Estimates, from a fitted model

Columns: ML-estimated energy gap [eV]; ML-estimated volume per atom V₀ [Å³]; ML-estimated heat conductivity [W/(m K)]; ML-estimated melting temperature [kelvin]
Al0.05Zn0.95O: 3.4 11.9 19 2016
CoSBr0.2Cl0.8: 1.6 18.9 3.6 939
Ni0.9Fe0.1O: 3.7 9.3 13 1949
ClFe2LaO4: 2.0 14.4 4.3 1620
In1.48Ge0.52AgS3.5: 2.2 23 0.9 1142
I6Li2Zr: 2.4 34 0.77 801
Ag2Al2GeSe6 (space group Cc): 2.2 24 0.49 1087
Ag4Cr7S12: 1.1 17.9 1.2 1445
Cd0.6Mg0.4Zn4SeTe4: 2.1 28 2.1 1371
CrCu3LaO21P6: 2.8 12.3 2.8 1381
Mn2O7Ru2: 0.54 10.3 5.6 1566
H6SnC4O6 (space group P21/c): 4.0 10.7 1.8 466
LaErSe1.2O1.8: 2.9 19.5 3.4 2138
BaSe14Co3P4 (space group P21/c): 1.6 24 1.6 974
Ba0.08Ca0.92Zn2P2: 1.6 19.8 4.5 1610
BaYSi3.8Ge0.2N7 (space group P63mc): 4.9 12.0 5.2 2236
Gd4MnS10Sb2: 1.5 22 0.9 1418
Ag2EuSe4Sn: 1.5 26 0.53 1103
Cs0.62Rb0.38SnI3: 1.4 44 0.29 672
Sr3Sb2Se7: 1.3 29 0.68 1100
AgIn2RbSe4: 1.5 30 0.65 1023
CdZnSnSe3.95O0.05: 1.7 27 1.4 1153
Rb2LiYBr6: 5.6 33 0.58 933
B6BrH3O10 (space group R3m): 6.7 10.4 2.9 793
Al4MgS7: 4.0 19.2 2.3 1410
TlCd2AgTe4: 0.44 33 0.8 907
AgBaHoTe3: 1.4 32 0.8 1451
Ga0.2Al0.8Sb: 1.4 29 17 1148
SeS0.99O0.01: 2.1 27 1.7 378
Zn0.8H0.2: 1.9 13.6 46 606
Ba2NdO6V: 3.1 16.4 1.8 2075
Zr0.8Pt0.2Te2F12 (space group R-3c): 3.4 15.3 0.8 551